Estimates for ideal, clean interfaces

surrogate r2SCAN+rVV10 gives Zr(0001) on WO3(010) (monoclinic tungsten trioxide structure) (remark: this method failed a lab check: a work of adhesion's change between two substrates) a work of interfacial separation per unit area of 3.5 J/m2.
surrogate r2SCAN+rVV10 predicts that the LaMg₂ (100)/RbN₃ (001) interface (remark: this method failed a lab check: work of separation) has an interface separation energy of 0.8 J/m2.
surrogate r2SCAN+rVV10 predicts that the MnPt (110)/Mo (110) interface has an interface separation energy of 4.4 J/m2.
surrogate r2SCAN+rVV10 gives Pm-3m VIr3(100) on F-43m BN(110) (remark: this method failed a lab check: work of separation) an interface separation energy of 3.2 J/m2.
surrogate r2SCAN+rVV10 gives rutile-type MgF₂ (100) with an Os (0001) overlayer (remark: this method failed a lab check: a work of adhesion's change between two substrates) a work of interfacial separation per unit area of 0.5 J/m2.
surrogate r2SCAN+rVV10 gives the YPt₃ (110)/FeSe₂ (010) interface (remark: this method failed a lab check: work of separation) an interface separation energy of 2.3 J/m2.
surrogate r2SCAN+rVV10 gives the Pt (111)/Ta₂C (011̄1) interface an interface separation energy of 4.8 J/m2.
surrogate r2SCAN+rVV10 gives the FeAl₆ (100)/NaI (110) interface (remark: this method failed a lab check: work of separation) an interface separation energy of 0.5 J/m2.
surrogate r2SCAN+rVV10 predicts that the LiPb (011̄2)/V₃Sn (100) interface has an interface separation energy of 1.9 J/m2.
surrogate r2SCAN+rVV10 predicts that the CaHI (001)/ZnSe (100) interface has an interface separation energy of 0.3 J/m2.
surrogate r2SCAN+rVV10 gives Fd-3m SrPd2(111) on Fm-3m NaCl(100) (remark: this method failed a lab check: work of separation) an interface separation energy of 0.5 J/m2.
surrogate r2SCAN+rVV10 predicts that the Os (101̄1)/ErMg (110) interface has an interface separation energy of 4.2 J/m2.